| formula | symmetry | functional | electron mass (in the ab plane) [m_e] |
|---|---|---|---|
| S$_{2}$VO$_{4}$(AsO$_{4}$) | I$\bar{4}$m2 | ML-r2SCAN | 7 |
| SrSnSeO$_{6}$ | P$\bar{3}$1c | ML-r2SCAN | 0.5 |
| KYbSe$_{2}$ | P6$_{3}$/mmc | ML-r2SCAN | 9 |
| LiAg$_{2}$PO$_{4}$ | I$\bar{4}$ | ML-r2SCAN | 0.5 |
| RbKNpCl$_{6}$ | P$\bar{3}$1c | ML-r²SCAN+rVV10 | 42 |
| Bi$_{3}$YS$_{6}$ | R$\bar{3}$ | ML-r²SCAN+rVV10 | 0.6 |
| ZnMn$_{2}$SiO$_{6}$ | R3 | ML-r²SCAN+U | 2.4 |
| Na6PuO6 | R-3 | ML-r2SCAN | 22 |
| K$_{4}$SO$_{5}$ | I4 | ML-r2SCAN | 0.6 |
| RbPbUCl$_{6}$ | P$\bar{3}$1c | ML-r²SCAN+U | 4 |
| Ra2MgH6 | P-3m1 | ML-r2SCAN | 0.5 |
| NH$_{4}$PdAt$_{3}$ | P$\bar{4}$m2 | ML-r2SCAN | 0.4 |
| K5Au3O8 | I41/a | ML-r2SCAN | 6 |
| Pb3KAu6S5 | P31m | ML-r²SCAN+rVV10 | 0.6 |
| Na$_{2}$U(PO$_{4}$)$_{2}$ | P$\bar{3}$ | ML-r²SCAN+U | 15 |
| KTl$_{2}$V$_{3}$W$_{2}$O$_{13}$ | P312 | ML-r2SCAN | 4 |